Rough figures, taken from calculations and perturbed at random.

The approximate r2SCAN+rVV10 with HSE06 band edges data give the ΔE<sub>c</sub> (CF relative to PbI<sub>2</sub>) for CF on PbI2 as -0.28 eV.
Here the ΔE<sub>c</sub> (AlOCl relative to ZrS<sub>3</sub>) for an aluminum oxychloride/zirconium trisulfide heterobilayer is given by approximate r2SCAN+rVV10 with HSE06 band edges as 2.90 eV.
The table lists the approximate r2SCAN+rVV10 with HSE06 band edges ΔE<sub>c</sub> (PtSSe relative to ZrSeS) for a PtSSe/ZrSeS heterobilayer as 1.16 eV.
In this work, the ΔE<sub>c</sub> (GeSe relative to SnSb<sub>2</sub>Te<sub>4</sub>) for a germanium selenide/SnSb<sub>2</sub>Te<sub>4</sub> heterobilayer at the approximate r2SCAN+rVV10 with HSE06 band edges level is about 1.5 eV.
Approximate r2SCAN+rVV10 with HSE06 band edges | a WSTe/W<sub>0.75</sub>Mo<sub>0.25</sub>Se<sub>2</sub> heterobilayer | ΔE<sub>c</sub> (WSTe relative to Mo<sub>0.25</sub>W<sub>0.75</sub>Se<sub>2</sub>) | 0.73 eV
Approximate r2SCAN+rVV10 with HSE06 band edges | GeH on BiTeI (remark: unreliable, as it has next to no gap) | ΔE<sub>c</sub> (GeH relative to BiTeI) | 1.64 eV
Note that the approximate r2SCAN+rVV10 with HSE06 band edges ΔE<sub>c</sub> (CdBr<sub>2</sub> relative to Mo<sub>0.75</sub>W<sub>0.25</sub>Se<sub>2</sub>) for a cadmium bromide/W<sub>0.25</sub>Mo<sub>0.75</sub>Se<sub>2</sub> heterobilayer is -0.18 eV.
Question: For AlOCl on Mo0.25W0.75S2, what is the ΔE<sub>c</sub> (AlOCl relative to Mo<sub>0.25</sub>W<sub>0.75</sub>S<sub>2</sub>) in approximate r2SCAN+rVV10 with HSE06 band edges? Answer: about 2.50 eV.
